ordered In0.75Ga0.25P [P-43m], Cr at the Ga position by ML-r2SCAN with HSE06 band edges (remark: further charges may be stable) => (0/-) CTL above the VBM 1.02 eV
amorphous Ge38Si9S30Te23 by ML-HSE06 (remark: a learned potential made the glass) => predicted band gap (tail states excluded) 1.78 eV
LuPS4 in bilayer form by ML-r2SCAN+rVV10 (remark: this method failed a lab check) => work of adhesion (Wad) 0.228 J/m^2
a-Sc0.7Ga0.3O1.5 on top of 4H-SiC by ML-r2SCAN with hybrid band edges (remark: a learned potential made the glass; this method failed a lab check) => conduction band offset Ec(insulator) − Ec(semiconductor) 0.36 eV
K0.5Na0.5TaO3/PbTiO3 heterojunction grown on BaTiO3(001) by an ML model of a dielectric-dependent hybrid + spin-orbit coupling (remark: this method failed a lab check) => valence band offset Ev(first layer) − Ev(second layer) -1.21 eV
Sc7Ni2Al [Cmc2_1] by ML-r2SCAN, from the Fermi surface => mean plasma frequency 1.49 eV
Gd2NbO5 [P4/n] by ML-r2SCAN => bulk modulus B 140 GPa
YNi3P2 [C2/m], P and Ni on each other's sites, charge: 0 by ML-r2SCAN => close anti-site pair energy 2.85 eV
a-Al0.43B0.32Si0.25O0.666N0.64 by ML-r2SCAN (remark: a learned potential made the glass) => static relative permittivity εr 7.41
Sb [R-3m], dilute Ge solute by ML-r2SCAN+rVV10 => solution energy referenced to the solute's elemental chemical potential 0.27 eV
WGe2/ZnO(10-10) Schottky contact by ML-r2SCAN with HSE06 band edges (remark: this method failed a lab check) => electron Schottky barrier -0.05 eV
C4H3N3 [Cmmm] by ML-r2SCAN+rVV10 => electron effective mass 2.54 m0